Surrogate-model predictions for possibly hypothetical materials:

ML-DFT-r2SCAN gives K2Li2GeO4 (P-1) (at 300 K) a k_L (no isotope scattering) of 1.6 W/(m K).

ML-DFT-HSE06 gives Au incorporated on the O sublattice in YSb5O12 (R-3m) (remark: further charges may be stable) an acceptor ionization energy (0/−) of 2.8 eV.

ML-DFT-r2SCAN gives amorphous Si77Mg17Ta6 oxide (remark: a learned potential made the glass) an estimated band gap including tail states of 4.1 eV.

ML-r2SCAN+rVV10 gives CH3NH3Na2InGe(BF4)2F6 (R3m) a bulk modulus K of 26 GPa.

ML-DFT-r2SCAN gives a neutral Sc vacancy in CaSc12Ni2O21 (P-1) (Sc-rich) a defect formation energy of 11.8 eV.

ML-r2SCAN+rVV10 gives two-layer Ni5As2S4 (remark: this method failed a lab check) a W_sep of 0.48 J m-2.

ML-DFT-r2SCAN gives the (001) surface of MnCo4Sb6 (I-42m) a surface energy of 0.9 J m-2.

ML-r2SCAN on a learned potential's paths predicts that Zn interstitial migration in ZnFe4O7 (C2/c) (ion charge: 2, path: the easiest) has a diffusion barrier of 0.6 eV.

ML-r2SCAN with HSE06 band edges gives P incorporated on the Se sublattice in GeIrSe (P2_1) (optimal growth conditions for forming the defect) (remark: further charges may be stable) a ΔH_f (E_F = E_VBM + E_g/2) of 0.7 eV.

ML-DFT-r2SCAN gives SrTa2NbO8 (P2_1/c) an effective mass of electrons of 2.0 m0.

an ML model of a dielectric-dependent hybrid with spin–orbit coupling gives the junction between BaSnO3 and AgTaO3, coherently strained to (001)-oriented Ba0.5Pb0.5TiO3 (remark: this method failed a lab check) a conduction-band edge of AgTaO3 above that of BaSnO3 of 0.7 eV.

ML-r2SCAN+D4 predicts that BiAsO3 (Pnn2) (remark: without LO-TO splitting) has an ω_max(Γ) of 744 1/cm.

ML-HSE06 with spin–orbit coupling gives In0.0625Al0.875Ga0.0625As/Hg0.4375Zn0.5625S on GaAs(001) (remark: this method failed a lab check) a valence-band edge of In0.0625Al0.875Ga0.0625As above that of Hg0.4375Zn0.5625S of 0.7 eV.

ML-r2SCAN+rVV10 predicts that PtAs2(100)/CaB2O4(001) (remark: this method failed a lab check) has an ideal work of separation of 0.4 J m-2.

ML-DFT-r2SCAN gives a neutral Ca vacancy in Ca2GeO4 (Ibam) (Ca-rich) a defect formation energy of 9.8 eV.

ML-DFT-r2SCAN gives the (105) surface of CoGaGe2 (I4/mmm) a surface energy of 0.7 J m-2.

ML-DFT-r2SCAN gives the MoN/InAs(001) interface an interface energy per unit area of -2.2 J m-2.

ML-DFT-r2SCAN gives Fe2NiGaN (P4/mmm) a plasma frequency of 2.7 eV.

ML-DFT-r2SCAN predicts that a neutral N vacancy in La6HfN12 (R-3) (N-rich) has a defect formation energy of -0.7 eV.

ML-DFT-r2SCAN gives La4Fe2Sb5 (P-1) a bulk modulus K of 58 GPa.

ML-r2SCAN+rVV10 with HSE06 band edges predicts that the Bi2Se3 monolayer/Ag(100) interface (remark: this method failed a lab check) has an electron barrier height of -0.9 eV.

ML-DFT-r2SCAN gives the (103) surface of LiAg2VO4 (P-1) a surface energy of 0.5 J m-2.

ML-DFT-r2SCAN predicts that the (001) surface of MgAl6Zn6Ga6 (P-4m2) has a surface energy of 0.7 J m-2.

ML-r2SCAN+rVV10 predicts that strontium cobalt tungstate(01-1) surface (P-1) has an ionization potential (IP) of 4.2 eV.

ML-r2SCAN+rVV10 predicts that Zn0.44Si0.3Ba0.26O1.3 glass (remark: a learned potential made the glass) has an energy of formation of -2.6 eV per atom.

ML-DFT-r2SCAN gives Sc3CoSn (P63/mmc) an estimated band gap E_g of 0.0 eV.

ML-r2SCAN with HSE06 band edges gives the NiGa/Ge(111) interface (remark: this method failed a lab check) an electron barrier height of 0.6 eV.

ML-DFT-r2SCAN predicts that Y3MgSn2 (Immm) has a formation energy from the elements of -0.7 eV per atom.

ML-DFT-r2SCAN predicts that the (110) surface of MnGe (Pm-3m) has a vacuum work function of 4.4 eV.

ML-r2SCAN+rVV10 predicts that AlTaMgOxNy glass (Al:Ta:Mg = 73:19:8, O:N = 46:54) (remark: a learned potential made the glass) has an energy of formation of -2.1 eV per atom.

ML-r2SCAN+rVV10 with HSE06 band edges gives the Hf-terminated orthorhombic perovskite-structured SrHfO3(010)–Fe(110) interface an electron barrier height of 2.3 eV.

ML-DFT-PBEsol gives Hg2TiAl (Fm-3m) a formation energy from the elements of 0.0 eV per atom.